Estimates for ideal, clean interfaces

Crystal	Method	Remark	Work of separation [J/m²]
Zr5Al3C (0001) (P63/mcm) on an YNi2 (111) (Fd-3m) substrate	ML-r2SCAN+rVV10	-	4.02
BaNbO3 (100) (Pm-3m) on a HfN (100) (Fm-3m) substrate	ML-r2SCAN+rVV10	-	1.69
P-62m TaN(10-11) on Pm-3m MgPd(110)	ML-r2SCAN+rVV10	-	2.36
TaN (11-20) (P-6m2) on an YSi2 (10-11) (P6/mmm) substrate	ML-r2SCAN+rVV10	-	2.68
Bi (0001)/rutile-structured TiO2 (100)	ML-r2SCAN+rVV10	this method failed a lab check: a work of adhesion's change between two substrates	0.3
Pm-3m YPt3(111) on F-43m ZnSe(110)	ML-r2SCAN+rVV10	this method failed a lab check: work of separation	1.38
Nb3B2 (111) (P4/mbm) on a CaMg2N2 (10-11) (P-3m1) substrate	ML-r2SCAN+rVV10	this method failed a lab check: work of separation	2.05
CuBSe2 (110) (I-42d) on a ZrCl2 (0001) (R3m) substrate	ML-r2SCAN+rVV10	-	0.22